Estimated by a model fitted to DFT

HfO2 [Pca21], Ca on Hf's site next to La on Hf's site | ML-predicted HSE06 | binding energy (positive if they attract) (between neutral defects) 0.65 eV
tetragonal OSn, diffusion of interstitial yttrium, q=+3 | ML-HSE06 | migration barrier 1.05 eV
wurtzite OZn, fluorine incorporated on the oxygen sublattice complexed with lanthanum incorporated on the zinc sublattice | ML-predicted HSE06 | binding energy (positive if they attract) (F_O(+1) + La_Zn(+1) + 2 e⁻ → F_O–La_Zn(0)) -0.38 eV
4H-CSi, germanium incorporated on the carbon sublattice complexed with manganese incorporated on the silicon sublattice | ML-HSE06 (remark: shallow levels aren't counted) | transition level above valence band (+2/+1) 0.2 eV
zinc-blende Si₀.₅Ge₀.₅ [F4̄3m], arsenic incorporated on the germanium sublattice complexed with a carbon interstitial defect, ordered alloy | estimated HSE06 | binding energy (positive if they attract) (As_Ge(+1) + C_i(-1) → As_Ge–C_i(0)) 0.67 eV
HfSiO4 [I41/amd], Cd on Hf's site next to Mn on Hf's site | ML-HSE06 (remark: shallow levels aren't counted) | transition level above valence band (-1/-2) 1.83 eV
zinc-blende GaSb, diffusion of interstitial fluorine, q=-1 | ML-r2SCAN | migration barrier 0.93 eV
orthorhombic F₃Y, diffusion of interstitial zirconium, q=+4 | surrogate HSE06 | migration barrier 2.32 eV
monoclinic Ga₂O₃, potassium incorporated on the gallium sublattice complexed with sulfur incorporated on the oxygen sublattice | estimated HSE06 | binding energy (positive if they attract) (K_Ga(-2) + S_O(+2) → K_Ga–S_O(0)) 2.29 eV
zinc-blende SeZn, diffusion of interstitial germanium, q=+2 | surrogate r2SCAN | migration barrier 1.1 eV
wurtzite BeO [P6₃mc], iron incorporated on the beryllium sublattice complexed with silicon incorporated on the beryllium sublattice | surrogate HSE06 (remark: shallow levels aren't counted) | transition level above valence band (-1/-2) 8.09 eV
monoclinic O₂Zr [P2₁/c], selenium incorporated on the oxygen sublattice complexed with silicon incorporated on the zirconium sublattice | surrogate HSE06 (remark: shallow levels aren't counted) | transition level above valence band (+4/+2) 1.09 eV